The (210) surface of CaZn3Se4 (space group #31) was studied in ML-r2SCAN meta-GGA, where its surface formation energy equals 0.37 J/m^2.
The (100) surface of LiCo2Ni5 (space group #42) was studied in ML-r2SCAN meta-GGA, where its surface formation energy equals 2.03 J/m^2.